These calculated values have been blurred a little, so none is exact

{"compound": "hafnon, HfSiO4", "system": "complex of Al replacing a Si atom and Si at a Hf site", "method": "approximate HSE06", "remark": "Al_Si–Si_Hf can rearrange into a lower defect", "transition level below conduction band (-1/-2) [eV]": 1.18}
{"compound": "diamond cubic Si", "space_group": "Fd-3m", "system": "nearest-neighbor pair of a Cu_i interstitial and indium at a silicon site", "method": "approximate HSE06", "remark": "at or just beyond a band edge in HSE06", "transition level below conduction band (+1/0) [eV]": 0.74}
{"compound": "zircon-type ZrSiO4", "system": "O vacancy", "method": "approximate HSE06", "E_C − ε(-1/-2) [eV]": 1.15}
{"compound": "monoclinic Ga2O3", "system": "nearest-neighbor pair of the O vacancy and substitutional C on the O sublattice", "method": "approximate HSE06", "+2/0 transition level relative to the CBM (downward) [eV]": 1.01}